Formula & Method & Electron barrier [eV] \\
\hline
film of Li (110) on AlF$_3$ (01−12) & ML-r2SCAN+rVV10 with HSE06 band edges & 2.01 \\
film of Rh (111) on NaTaO$_3$ (120) & ML-r2SCAN+rVV10 with HSE06 band edges & 0.72 \\
Pb(001) on NaCl(110) (rock salt structure) & ML-r2SCAN+rVV10 with HSE06 band edges & 2.81 \\
RuAl(110) on Al2O3(11−20) (corundum structure) & ML-r2SCAN+rVV10 with HSE06 band edges & 3.40 \\
film of Pt (111) on CaTiO$_3$ (100) & ML-r2SCAN+rVV10 with HSE06 band edges & 0.74 \\
film of Zr (0001) on LaAlO$_3$ (11−20) & ML-r2SCAN+rVV10 with HSE06 band edges & 0.99 \\
film of In (101) on V$_2$O$_5$ (001) & ML-r2SCAN+rVV10 with HSE06 band edges & 0.47 \\
film of V (110) on ScN (001) & ML-r2SCAN+rVV10 with HSE06 band edges & -0.48 \\